Q: What does ML-DFT-r2SCAN give for amorphous SiO2/HfO2 with an oxide layer of 50% Tb and 50% Nb (remark: a learned potential made the glass; this method failed a lab check; the HfO2 is largely crystalline)?
A: The threshold voltage shift ΔVth is -0.192 V.